Surrogate-model predictions

zinc-blende GaSb, Mg atom occupying a Ga site next to an extra, interstitial Na atom by surrogate HSE06 → binding energy (positive if they attract) (between neutral defects) 1.08 eV
baddeleyite-type HfO$_2$, Mg incorporated on the Hf sublattice complexed with a vanadium interstitial by ML-estimated HSE06 → E$_{bind}$ for $\mathrm{Mg_{Hf}}$[2-] + $\mathrm{vanadium_{i}}$[0] -> ($\mathrm{Mg_{Hf}}$–$\mathrm{vanadium_{i}}$)[2-] (positive means attraction) 0.57 eV
diamond-cubic Ge [Fd-3m], nearest-neighbour pair of La substituting for Ge and an empty Ge lattice site by ML-estimated HSE06 → Fermi-level-dependent binding energy at the valence band's top 2.82 eV
hexagonal La2O3, extra, interstitial oxygen atom beside phosphorus substituting for oxygen by ML-predicted HSE06 → binding energy in the neutral charge state 2.48 eV
wurtzite GaN, S in place of one N atom next to a vacant N site by surrogate HSE06 → energy lowering upon pairing, S_N(+1) + v_N(+1) → S_N–v_N(+2) -0.25 eV
Hf0.5Zr0.5O2 in hafnia's polar orthorhombic form, with Hf and Zr in alternate (001) planes, nearest-neighbor pair of a F_i interstitial and In in place of one Hf atom by ML-estimated HSE06 (remark: shallow levels aren't counted) → E(-1/-2) − E_VBM 1.44 eV
rutile SnO2, Ca_Sn-Ta_Sn pair by ML-estimated HSE06 → binding energy of the -1 complex 1.3 eV
C [Fd-3m], nearest-neighbour pair of interstitial Li and the Mg_C substitutional defect by estimated HSE06 → binding energy (attraction positive) for Mg_C(-1) + Li_i(+1) → Mg_C–Li_i(0) 3.44 eV
rutile (TiO2), B occupying one Ti site directly beside the B-on-Ti substitution by ML-estimated HSE06 → neutral complex dissociation energy 0.81 eV
4H-SiC [P63mc], Sb on C's site next to a vacancy of C by ML-estimated HSE06 → binding energy for Sb_C(+1) + v_C(0) → Sb_C–v_C(+1) 1.88 eV
CaF2 [Fm-3m], nearest-neighbour pair of Mo occupying one Ca site and one F atom in an interstitial position by surrogate HSE06 (remark: shallow levels aren't counted) → depth of the +2/+1 level below the CBM 8.86 eV
zinc-blende ZnTe, F_Te-F_i complex by surrogate HSE06 → equilibrium binding energy at the conduction band's bottom 0.3 eV
bixbyite Sc2O3, 1NN complex of an extra Fe atom between lattice sites with interstitial C by estimated HSE06 → charge-conserving binding energy for C_i(-2) + Fe_i(+1) → C_i–Fe_i(-1) 1.63 eV
monoclinic ZrO2 [P21/c], interstitial Co directly beside a single Mg atom replacing Zr by estimated HSE06 → defect-pair binding energy for Mg_Zr(-2) + Co_i(+2) → Mg_Zr–Co_i(0) 1.59 eV
β-Ga2O3, aluminum on the gallium site next to iron replacing a gallium atom by estimated HSE06 → binding energy of the 0 complex 0 eV
α-Al2O3, Be_Al-C_O complex by estimated HSE06 → neutral-state association energy 2.75 eV
zinc-blende InP, Ta occupying one In site with the Be-on-In substitution as its nearest neighbour by ML-predicted HSE06 (remark: shallow levels aren't counted) → location of ε(+1/0) above the valence band edge 1.23 eV
LiTaO3 [R3c], interstitial Ni atoms in the +1 charge state, rhombohedral by estimated HSE06 → diffusion barrier 1.13 eV
fluorite CeO2, Ge on Ce's site next to interstitial F by ML-predicted HSE06 → binding energy (positive if they attract) (Ge_Ce(-2) + F_i(-1) → Ge_Ce–F_i(-3)) 0.23 eV
zinc-blende GaP, nearest-neighbor pair of a chromium atom at an interstitial site and silicon in place of one gallium atom by ML-HSE06 → binding energy (positive if they attract) (Fermi level at the valence band's top) -0.5 eV
bulk hexagonal BN, substitutional Se on the N sublattice diffusing with a N vacancy carrying total charge +2 by ML-estimated r2SCAN → hopping barrier for long-range diffusion 5.58 eV
zircon, ZrSiO4, Lu on the Zr site beside substitutional La on the Zr sublattice by ML-HSE06 → fixed-charge binding energy (q = -1) 0.09 eV
bixbyite In2O3, K on In's site next to Mo on In's site by ML-predicted HSE06 → association energy for K_In(-2) + Mo_In(+2) → K_In–Mo_In(0) 1.72 eV
diamond cubic Si [Fd-3m], Cu_i defect immediately neighbouring an interstitial Cl atom by ML-HSE06 (remark: shallow levels aren't counted) → distance of the +1/0 level below the conduction band 0.44 eV
α-quartz SiO2 [P3221], interstitial N next to interstitial vanadium (V, which isn't a vacancy) by ML-predicted HSE06 (remark: shallow levels aren't counted) → E(+/2+) - E_VBM 1.21 eV
fluorite-type CoSi2, substitutional Y on the Si sublattice diffusing with a Si vacancy by surrogate r2SCAN → migration barrier 2.4 eV
GaAs, Li_Ga bound to a nearest-neighbour Ga vacancy carrying total charge -5, zinc-blende by ML-HSE06 → rate-limiting migration barrier 1.77 eV
B3 AlAs, nearest-neighbor pair of a vacant arsenic site and a Li_Al substitution by surrogate HSE06 → energy lowering upon pairing, Li_Al(-2) + v_As(+1) → Li_Al–v_As(-1) 1.7 eV
GeO2 [P42/mnm], O-site C with an adjacent O vacancy, q = 0, rutile by surrogate HSE06 → migration enthalpy 2.9 eV
HfSiO4 [I41/amd], migration of interstitial Mn, zircon-type, charge +4 by estimated r2SCAN → hopping barrier for long-range diffusion 0.9 eV
crystalline InGaZnO4, with Ga and Zn ordered in rows, Al substituting for In as a nearest neighbour of Re on the In sublattice by ML-predicted HSE06 (remark: shallow levels aren't counted) → ε(+2/+1) − E_V 2.19 eV
bixbyite Y2O3, extra, interstitial Be atom beside Sn on the Y site by estimated HSE06 → binding energy for E_F pinned at the conduction band's bottom 1.2 eV